Rough figures, taken from calculations and perturbed at random

According to approximate HSE06, mobile interstitial Si in the +2 charge state in GeO2 (rutile) (remark: At the lowest form or the saddle a carrier is only weakly bound, and spreads over much of the supercell) has a long-range migration barrier (along [0 0 1]) of 2.02 eV.